Estimates, from a fitted model

For each compound: ML-estimated stiffness coefficient C12 [GPa]; ML-estimated heat of formation [eV/atom]
Mg0.78Li0.22, 19.7 -0.05
Cr0.63W0.37, 147 0.06
Zn2Ge, 46.7 -0.04
SrHg3, 32.0 -0.42
ErTa0.2V0.8O4, 57 -3.3
Fe0.68Ni0.32, 108 -0.01
Mn4Ga, 68 -0.15
KCl0.09Br0.91, 6.2 -2.1